Approximate values from a learned model for possibly hypothetical materials

With ML-r2SCAN, we obtain for Ta2VFeSiB (R3m) a maximum sphere-projected spin moment of 1.81 μB.